Task: estimate the ML-r2SCAN+rVV10 result for amorphous titanium germanium silicon oxide (Ge/(Ti+Ge+Si) = 0.11, Si/(Ti+Ge+Si) = 0.09) (remark: a learned potential made the glass).
Answer: formation energy -3.1 eV/atom

Task: estimate the ML-r2SCAN+D4 result for trigonal Y4Se3SBr4 (P3m1).
Answer: formation energy -2.2 eV/atom

Task: estimate the ML-r2SCAN+rVV10 result for amorphous Se61C39 oxide (remark: a learned potential made the glass).
Answer: Young's modulus 38 GPa

Task: estimate the ML-r2SCAN result for the (0001) face of trigonal intermetallic ThRh3Zn2 (P-3m1).
Answer: surface energy 1.5 J/m2

Task: estimate the ML-r2SCAN+rVV10 result for the (01-11) face of trigonal thorium protactinium manganese arsenide Th2PaMnAs2 (P-3m1).
Answer: work function 3.3 eV

Q: What does ML-r2SCAN give for trigonal lithium silver chloride Li4AgCl5 (P3m1)?
A: The mean electron effective mass is 0.6 m_e.

Task: estimate the ML-r2SCAN+rVV10 result for a-P0.4H0.29N0.17Ti0.14 (density 2.786 g/cm³) (remark: a learned potential made the glass).
Answer: formation energy -0.2 eV/atom

Task: estimate the ML model of the study of adsorption in HSE06+D4 (starting from r2SCAN's structures) result for the (10-10) face of hexagonal actinium lanthanum nickel oxide Ac3LaNi3O12 (P6_3/mmc).
Answer: adsorption energy of F by HSE06+D4 0.2 eV

Q: What does ML-r2SCAN+rVV10 with HSE06 band edges give for the rhombohedral TlBiTe2(0001)/orthorhombic MoO3(100) interface?
A: The valence offset (film less substrate) is 3.0 eV.

Task: estimate the ML-r2SCAN+rVV10 with HSE06 band edges result for the Mo(110)/KTaO3(110) interface.
Answer: electron barrier -0.3 eV

Task: estimate the ML-r2SCAN result for tetragonal calcium molybdate (I4_1/amd).
Answer: mean electron effective mass 1.3 m_e

Task: estimate the ML-HSE06 result for a S(i) center in rhombohedral MgPNS2 (R-3) (remark: further charges may be stable).
Answer: transition level above valence band (+1/0) 0.8 eV

Q: What does ML-r2SCAN give for a dilute Rh dopant in cubic manganese (P4_132)?
A: The heat of solution from its element is -1.0 eV.

Q: What does ML-HSE06 on a learned potential's paths give for interstitial Ca diffusion in orthorhombic antiperovskite Ca3SiO (Pnma) (ion charge: 2, path: the easiest)?
A: The migration barrier is 0.2 eV.

Q: What does ML-DD-RSH-CAM give for a Nb(Hf) center in monoclinic HfSnSi2O7 (C2) (remark: further charges may be stable)?
A: The transition level above valence band (+1/0) is 2.1 eV.

Q: What does ML-r2SCAN+rVV10 give for hexagonal AlN(0001)B deposited on layered LiNbO2(0001) (remark: this method failed a lab check)?
A: The work of separation is 2.1 J/m².

Task: estimate the ML-r2SCAN result for the (0001) surface of Ta4W9 (R-3m).
Answer: work function 3.9 eV

Task: estimate the ML-r2SCAN+rVV10 result for the (110) face of orthorhombic Sb6I13F (C222_1).
Answer: surface energy 0.2 J/m2

Q: What does an ML model of a learned potential give for a-S0.82Sb0.1Ga0.08?
A: The density is 2.7 g/cm³.

Task: estimate the ML model of a dielectric-dependent hybrid+SOC result for LaLuO3/Ba0.5Ca0.5HfO3 on LaAl0.25Sc0.75O3(001) (remark: this method failed a lab check).
Answer: electron barrier from the first layer into the second -1.5 eV

Q: What does ML-r2SCAN+rVV10 give for the (100) face of monoclinic osmium trioxide difluoride (P2_1/c)?
A: The ionization energy is 9.1 eV.

Q: What does ML-HSE06 give for the (010) face of orthorhombic TaVSb2S4O4 (C222_1) (from the bulk band edges)?
A: The ionization energy is 6.3 eV.

Q: What does ML-PBEsol give for the (21-30) face of hexagonal rhenium carbide ReC3 (P-6m2)?
A: The surface energy is 3.6 J/m2.

Q: What does ML-RPBE give for the (011) face of orthorhombic intermetallic Ta4W3Pd (Pmmm)?
A: The adsorption energy of H by RPBE is -0.8 eV.